# A fitted model's guesses for known or invented materials (not simulated directly)

We ran ML-r2SCAN+rVV10 with HSE06 band edges on monolayer BiOBr on Ta(111) (remark: this method failed a lab check) and found that its n-type Schottky barrier is -0.71 eV. We ran ML-r2SCAN+rVV10 with HSE06 band edges on a 1T-TaS2 contact to single-layer MoSe2 (remark: this method failed a lab check) and found that its n-type Schottky barrier is 1.27 eV. When a VTe2 contact to single-layer BiOBr is calculated with ML-r2SCAN+rVV10 with HSE06 band edges (remark: this method failed a lab check), the n-type Schottky barrier is -0.01 eV. When an Ir (111) contact to single-layer GaTe is calculated with ML-r2SCAN+rVV10 with HSE06 band edges (remark: this method failed a lab check), the n-type Schottky barrier is 0.82 eV. When a PdTe2 contact to single-layer GaS is calculated with ML-r2SCAN+rVV10 with HSE06 band edges (remark: this method failed a lab check), the n-type Schottky barrier is 1.12 eV. When a RuO2 (110) contact to single-layer SnO is calculated with ML-r2SCAN+rVV10 with HSE06 band edges (remark: this method failed a lab check), the n-type Schottky barrier is 2.32 eV. We ran ML-r2SCAN+rVV10 with HSE06 band edges on monolayer PdS2 on Cu(111) (remark: this method failed a lab check) and found that its n-type Schottky barrier is 0.58 eV. When a Mo (100) contact to single-layer PtTe2 is calculated with ML-r2SCAN+rVV10 with HSE06 band edges (remark: this method failed a lab check), the n-type Schottky barrier is 1.16 eV.